Machine-learning estimates, not calculations

ML-r2SCAN+rVV10 predicts that fcc Cu(110) with a TiSi2(001) (Fddd) overlayer has a work of separation (WoS) of 3.13 J/m^2. ML-r2SCAN+rVV10 predicts that tetragonal Nb4N5(001) with a cubic SrTl(111) overlayer has a work of separation (WoS) of 1.42 J/m^2. ML-r2SCAN+rVV10 gives fcc Au(111) with a bcc Nb(100) overlayer a work of separation (WoS) of 3.84 J/m^2. ML-r2SCAN+rVV10 predicts that cubic CaS(100) with a cubic CsPbF3(110) overlayer has a work of separation (WoS) of 0.7 J/m^2.